compound	symmetry	system	theory	remark	result
SnO(001) [P4/nmm]/Ga2O3(100) [C2/m]	-	-	ML-r2SCAN+rVV10	this method failed a lab check	work of separation 0.39 J/m²
TiAl2	Fm-3m	-	ML-DFT-r2SCAN	-	resistivity at 300 K 19.2 μΩ cm
tetragonal BaGe2P2	P42mc, no. 105	Si dopant on a P site (SiP)	ML-DFT-HSE06	further charges may be stable	transition level above valence band (0/-1) 0.51 eV
a-HfO2–Fe3Tc interface	-	-	ML-DFT-r2SCAN	a learned potential made the glass	unrelaxed work of separation 2.37 J/m²
Si–Al–O–N glass (20.3 at.% Si, 20.3 at.% Al, 36.2 at.% O and 23.2 at.% N)	-	-	ML-DFT-r2SCAN	a learned potential made the glass	predicted gap with tail states 3.42 eV
orthorhombic Ir3Si2(130)	Cmcm, no. 63	-	ML-RPBE	-	adsorption energy of H by RPBE -0.46 eV
molybdenum disilicide-type MoSi2(001)/Pb(111) interface	-	-	ML-r2SCAN+rVV10	this method failed a lab check	work of separation 1.41 J/m²
LaGa2/CdS(0001)	-	-	ML-r2SCAN with HSE06 band edges	this method failed a lab check	electron barrier -0.50 eV
Ag(100) [Fm-3m]/Nb5Te4(110) [I4/m]	-	-	ML-r2SCAN+rVV10	this method failed a lab check	work of separation 1.12 J/m²
tetragonal Mn2ZnAl4Si2	I4/mmm, no. 139	-	ML-DFT-r2SCAN	-	predicted band gap 0.00 eV
CrRu2Sb2	I4/mmm	-	ML-DFT-r2SCAN	without LO-TO splitting	highest zone-center phonon frequency 255 cm⁻¹
orthorhombic Ba2YZr6IrS7	Pmm2, no. 25	-	ML-r2SCAN+rVV10	-	predicted band gap 0.00 eV
Si3N4(10-10) [P31c]/CuBSe2(101) [I-42d] heterointerface	-	-	ML-r2SCAN+rVV10 with HSE06 band edges	-	valence offset (film less substrate) -1.62 eV
Fr2PdI2Br2Cl2	P-1	-	ML-r2SCAN+rVV10	-	hole mass 1.04 m_e
amorphous SiO2/HfO2 stack with an oxide layer whose cations are 50% cesium and 50% sodium	-	-	ML-DFT-r2SCAN	a learned potential made the glass; this method failed a lab check; the HfO2 is largely crystalline	threshold shift -2.055 V
RhGaGe	Ima2	Rh migration by the interstitial mechanism, path: the easiest	ML-r2SCAN on a learned potential's paths	-	migration barrier 0.75 eV
monoclinic CsCa2W2ReO12	C2/c, no. 15	-	ML-DFT-r2SCAN	-	bulk modulus 46.8 GPa
hexagonal Sr5Fe3O12Cl	P63/m, no. 176	-	ML-DFT-r2SCAN	without LO-TO splitting	highest zone-center phonon frequency 837 cm⁻¹
monoclinic Y2MgTe4	C2/m, no. 12	at 300 kelvin	ML-r2SCAN+rVV10	-	isotopically pure lattice thermal conductivity 2.29 W/(m K)
orthorhombic CaGeN2	Cmce, no. 64	N vacancy (VN)	ML-DD-RSH-CAM	further charges may be stable	transition level above valence band (0/-1) 3.07 eV
orthorhombic AcNi2Sn2	Fddd, no. 70	-	ML-DFT-r2SCAN	-	bulk modulus 88 GPa
NaTl2O3	Cc	-	ML-DFT-r2SCAN	-	bulk modulus 71 GPa
trigonal ordered Ga0.2Al0.8N(0001)	P3m1, no. 156	from the bulk band edges	ML-DFT-r2SCAN	-	ionization potential 5.81 eV
CsPt(HF2)F4	C2	F vacancy	ML-DD-RSH-CAM	further charges may be stable	transition level above valence band (+1/0) 3.85 eV